Estimates for ideal, clean interfaces

I-42d CuBSe2(110) on Fm-3m LiBr(100) was studied in surrogate r2SCAN+rVV10, where its work of separation equals 0.22 J/m2.
cubic Fe(100) grown on cubic CaF2(111) was studied in surrogate r2SCAN+rVV10 (remark: this method failed a lab check: work of separation), where its work of separation equals 0.49 J/m2.
hexagonal LaZn5(0001) grown on body-centered tetragonal In(110) was studied in surrogate r2SCAN+rVV10, where its work of separation equals 1.82 J/m2.
Within surrogate r2SCAN+rVV10, hexagonal NbSi2(10-10) grown on hexagonal Re(0001) is found to have a work of separation of 4.36 J/m2.
Within surrogate r2SCAN+rVV10, fcc Pt(100) grown on cubic Laves phase PrPt2(111) is found to have a work of separation of 4.51 J/m2.
I4/mcm Zr2Si(211) on P63/mcm Hf5Si3(10-11) was studied in surrogate r2SCAN+rVV10, where its work of separation equals 3.19 J/m2.
rhombohedral ZnSnF6(01-12) grown on tetragonal ZrO2(100) was studied in surrogate r2SCAN+rVV10, where its work of separation equals 0.8 J/m2.
Within surrogate r2SCAN+rVV10, P42/mnm CoF2(101) on I4122 CdAs2(110) is found to have a work of separation of 0.69 J/m2.